crystal	space group	functional	result
Ru3PaB	Pm-3m, #221	ML-DFT-r2SCAN	Young modulus 314 GPa
W2ZnIr3	Pmm2	ML-DFT-r2SCAN	C44 158 GPa